Machine-learning estimates, not calculations

ML-predicted r2SCAN+rVV10 run on GeO2 (0001) (quartz structure) with a Li (110) overlayer (remark: this method failed a lab check: a work of adhesion's change between two substrates) finished: work of separation (WoS) = 2.35 J m⁻²
ML-predicted r2SCAN+rVV10 run on tetragonal Ti3Ge (110)/cubic Laves phase HfMo2 (110) interface finished: work of interfacial separation = 3.98 J m⁻²